Compound	Symmetry	Functional	Remark	Result
RuIn3	P42/mnm	ML-r2SCAN	-	r2SCAN-calculated ε_inf 21.4
Sn3As4	P-43m	ML-r²SCAN and r²SCAN+rVV10	-	ε(0) 17.5
interface of InₓAl₁₋ₓAs (x = 0.125) with AlₓGa₁₋ₓSb (x = 0.125), strained to In₀.₃₇₅Al₀.₆₂₅As (001)	-	ML-HSE06+SOC	this method failed a lab check	conduction-band edge of Al₀.₁₂₅Ga₀.₈₇₅Sb above that of In₀.₁₂₅Al₀.₈₇₅As 0.18 eV
BaZr4(PaO4)6	R-3	ML-r2SCAN	-	isotopically pure average lattice thermal conductivity at 300 K (r2SCAN, BTE) 2.96 W/m·K